compound  symmetry  functional  result
Ti$_5$N$_6$  #12  ML-r2SCAN, quasi-harmonic to first order  mean linear thermal expansion coefficient at 300 K from r2SCAN 8.3 10⁻⁶/K
BeCoAlS$_4$  #91  ML-r2SCAN, quasi-harmonic to first order  mean linear thermal expansion coefficient at 300 K from r2SCAN 7.3 10⁻⁶/K
CeHgZr$_3$N$_6$  #11  ML-r2SCAN, quasi-harmonic to first order  mean linear thermal expansion coefficient at 300 K from r2SCAN 8.3 10⁻⁶/K
ZrGe$_3$  #63  ML-r2SCAN, quasi-harmonic to first order  mean linear thermal expansion coefficient at 300 K from r2SCAN 11.3 10⁻⁶/K
Rb2NaAsO4  P2_1/m, No. 11  ML-r2SCAN+U  average linear thermal expansivity at T = 300 K 23.8 10⁻⁶/K
ceric oxide (CeO$_2$)  #60  ML-r2SCAN, quasi-harmonic to first order  mean linear thermal expansion coefficient at 300 K from r2SCAN 8.0 10⁻⁶/K
NaTh$_6$  #191  ML-r2SCAN+rVV10, quasi-harmonic to first order  mean linear thermal expansion coefficient at 300 K from r2SCAN 11.3 10⁻⁶/K
Sc$_2$Hf$_2$N$_3$  #12  ML-r2SCAN, quasi-harmonic to first order  mean linear thermal expansion coefficient at 300 K from r2SCAN 6.4 10⁻⁶/K
HfZrTlB$_2$  #164  ML-DFT-r2SCAN  average linear thermal expansivity at T = 300 K 7.9 10⁻⁶/K
NdPd2Si2  I4/mmm, No. 139  ML-r2SCAN, quasi-harmonic to first order  mean linear thermal expansion coefficient at 300 K from r2SCAN 10.9 10⁻⁶/K
CuGeAsTe  R3m  ML-DFT-r2SCAN  average linear thermal expansivity at T = 300 K 8.6 10⁻⁶/K
FeSi$_2$Ni  #174  ML-DFT-r2SCAN  average linear thermal expansivity at T = 300 K 9.1 10⁻⁶/K
Cs$_4$Tl$_2$Te$_3$Se$_6$  #109  ML-r2SCAN+rVV10  average linear thermal expansivity at T = 300 K 27.7 10⁻⁶/K
YMg2Ga  P4/mmm  ML-r2SCAN, quasi-harmonic to first order  mean linear thermal expansion coefficient at 300 K from r2SCAN 16.3 10⁻⁶/K
Ta$_2$RhCu  #123  ML-DFT-r2SCAN  average linear thermal expansivity at T = 300 K 8.0 10⁻⁶/K
W6Ir6C  Fd-3m  ML-DFT-r2SCAN  average linear thermal expansivity at T = 300 K 5.9 10⁻⁶/K